Estimates, from a fitted model

# ML-estimated band gap [electron-volts]; ML-estimated formation energy [eV per atom]; ML-estimated linear thermal expansion coefficient [10⁻⁶/K]; ML-estimated zero-frequency dielectric constant; ML-estimated Debye temperature [kelvin]
KScSe2, 2.4 -1.84 17.1 13.2 277
Tl0.9In0.84Sn0.16S2, 2.3 -0.60 13.9 33.4 175
K4Si0.1Ge0.9Se4, 2.4 -1.19 29.6 7.5 171
EuMn0.05Cd0.95GeSe4, 2.2 -1.04 12.0 12.1 191
CaH8C4Br2O2, 4.9 -0.64 25.7 4.76 247
scandium oxychloride, 5.7 -3.34 11.8 9.4 358
Os0.4Ru0.6As4, 0.36 -0.28 8.9 27.5 394
Rb2In2SiS6, 3.2 -1.10 17.7 8.6 201
Na0.9Cs0.1SnAs, 0.65 -0.38 20.5 15.4 222
Ca2.97Mg0.03AsN, 1.5 -1.24 12.5 26.3 438
GeBiTe3, 0.15 -0.18 14.9 43.2 163
NiSnS, 0.40 -0.46 13.2 28.5 331
Ag2Hg3Se4, 0.72 -0.20 13.7 19.6 138
Cs4Pd(PbI4)3, 1.5 -1.02 33.9 14.3 104
Cs3As0.4Sb1.6Br9, 2.4 -1.27 35.6 12.9 129
Cd2InAgS4, 1.9 -0.64 4.0 8.7 209
Hg0.9Cd0.1Te, 0.15 -0.20 5.4 20.3 138
MgC0.9Al0.1O3, 6.9 -2.38 12.9 7.1 702
BN7H7Cl2O4, 5.0 -0.40 33.5 3.99 270
F6NaSrZn, 6.1 -3.13 17.7 6.7 322
C6H2F2O, 2.9 -0.41 30.7 3.22 261
Cu7GeSe4.65Te0.35I, 1.3 -0.26 13.1 11.3 221
Rb0.18K2.82BeF5, 9.7 -3.26 30.6 6.0 309
Sb0.99InN0.01, 0.13 -0.14 5.1 16.9 203
Ag4S0.3Se0.7O4Te, 1.6 -0.63 19.7 11.7 188
ordered Ba0.5Sr0.5TiN2, 1.7 -1.49 10.6 25.2 406
Zn0.08In1.92O3, 3.6 -1.90 8.7 11.7 416
In3BWO9, 3.5 -2.11 8.5 22.7 388
Fe(ClO3)3, 3.0 -0.30 26.8 6.4 266
VAg(ClO4)2, 2.6 -0.50 25.8 8.0 245
PdGaI4, 2.0 -0.52 22.0 7.1 120
SiO1.7S0.3, 6.8 -2.80 9.0 4.57 489